Compound	Symmetry	System	Functional	Remark	Result
amorphous SiO2/HfO2 with an oxide layer of Nd, at 3.6×10¹⁴ cations/cm²	-	-	ML-r2SCAN	a learned potential made the glass; this method failed a lab check; the HfO2 is largely crystalline	threshold shift -0.574 V
glassy Ga37Sb26Te37	-	-	ML-r2SCAN+D3	a learned potential made the glass	formation energy -0.19 eV/atom
Ta3Be on a-Al2O3	-	-	ML-r2SCAN	a learned potential made the glass	unrelaxed work of separation 2.98 J/m²
GaTiO3	P-31m	-	ML-r2SCAN	-	static dielectric constant 21.4
TiMo6S14Cl12	R-3m	-	ML-r2SCAN+D4	-	shear modulus 10.0 GPa
InxGa1−xSb (x = 0.1875)/In0.5625Al0.4375As0.6875Sb0.3125 on GaSb(001)	-	-	ML-HSE06 with spin–orbit coupling	this method failed a lab check	hole barrier from the first layer into the second 0.57 eV
amorphous Zr77Ti23 oxide	-	-	ML-r2SCAN	a learned potential made the glass	static dielectric constant 25.0
Sm4NiCu3	Pmm2	(001) surface	an ML model of the study of adsorption in HSE06+D4 (starting from r2SCAN's structures)	-	adsorption energy of H by HSE06+D4 -0.76 eV
La2Au2Zn	P4/mbm	-	ML-r2SCAN	-	plasma frequency 3.92 eV
Sn2ZrV3C4	R-3m	-	ML-r2SCAN	-	shear modulus 86 GPa
glassy Sn23Ag3Se74	-	-	ML-r2SCAN+rVV10	a learned potential made the glass	density 4.92 g/cm³
glassy Si12Ge8Sb80	-	-	ML-r2SCAN	a learned potential made the glass	static dielectric constant 28.4
CaCu6Ge2	I4/mmm	-	ML-r2SCAN+rVV10	-	shear modulus 44.0 GPa
ZnF2(100)/Ba2ZnN2(001) interface	-	-	ML-r2SCAN+rVV10 with HSE06 band edges	-	valence offset (film less substrate) -5.37 eV
(001)-oriented LaHfSb surface	I4/mmm	-	ML-RPBE	-	adsorption energy of H by RPBE -0.17 eV
Co4Rh3Ru	C2/m	-	ML-HSE06	-	estimated band gap 0.00 eV
glassy Sc0.64Sr0.21Si0.15O1.125N0.23	-	-	ML-r2SCAN+rVV10	a learned potential made the glass	Young's modulus 106 GPa
amorphous Si67Ba16Mg11Al6 oxide	-	-	ML-r2SCAN+rVV10	a learned potential made the glass	Young's modulus 63 GPa
glassy Ga0.76Al0.24O0.766N0.49	-	-	ML-r2SCAN	a learned potential made the glass	formation energy -1.80 eV/atom
Sr6MoO8	Fm-3m	-	ML-r2SCAN+U	-	estimated band gap 1.32 eV
Ca3Mg2V6Ru5W9	C2/m	-	ML-r2SCAN	-	plasma frequency 2.57 eV
Ag2GeS3(010) grown on TiTe2(0001)	-	-	ML-r2SCAN+rVV10	this method failed a lab check	work of separation 0.27 J/m²
KNi14Au2	P4/mmm	-	ML-r2SCAN+rVV10	-	bulk modulus 103 GPa
SbOCl in bilayer form	-	-	ML-r2SCAN+rVV10	this method failed a lab check	work of separation 0.332 J/m²